Surrogate-model predictions for real and hypothetical materials (not calculations)

monolayer ZrSe2 on CoSi2(111) was studied in ML-r²SCAN+rVV10, where its unrelaxed interfacial cleavage energy equals 0.69 J/m2.

Within ML-r2SCAN meta-GGA, the (130) surface of tetragonal V4TaS4 [I4/m] is found to have an electron work function of 3.78 eV.

Within an ML model of a learned potential, amorphous (SiO2)0.884(Al2O3)0.053(TiO2)0.063 is found to have a specific mass of 2.21 g/cm^3.

Within ML-HSE06 + SOC, the HgxCd1−xS (x = 0.1875)/MgS1−xSex (x = 0.1875) heterojunction on Si(110) (remark: this method failed a lab check) is found to have a band offset VBM(Hg0.1875Cd0.8125S) − VBM(MgS0.8125Se0.1875) of 0.86 eV.

Within ML-r²SCAN with HSE06 band edges, AlN(000-1) covered by Ru2P (remark: this method failed a lab check) is found to have an Ec − EF at the interface of 2.57 eV.

Cd14GeTe16 [I-42m] was studied in ML-r²SCAN+rVV10, where its shear modulus of elasticity equals 12.9 GPa.

Within ML-r2SCAN meta-GGA, Cd2SeTe(110) covered by ScGa2 is found to have an interfacial energy of 0.22 J/m2.

Li4Pb12SiO16 [I-43m] was studied in ML-r2SCAN meta-GGA, where its electron effective mass equals 0.62 mₑ.